Learned estimates of DFT results for possibly hypothetical materials.

ML-r²SCAN+rVV10 run on cubic PbPo(100) covered by rhombohedral Bi₂Te₂Se(0001) (remark: this method failed a lab check) finished: interface separation energy = 0.35 J m⁻²
ML-r²SCAN+rVV10 run on cubic CdS(100) covered by cubic CaS(100) (remark: this method failed a lab check) finished: interface separation energy = 0.78 J m⁻²
ML-r²SCAN+rVV10 run on cubic Cu(100) covered by tetragonal ZrS(001), fit 4 (remark: this method failed a lab check) finished: interface separation energy = 1.41 J m⁻²
ML-r²SCAN+rVV10 run on orthorhombic BaCu₂S₂(100) covered by orthorhombic TiSi(210), fit 2 (remark: this method failed a lab check) finished: interface separation energy = 1.85 J m⁻²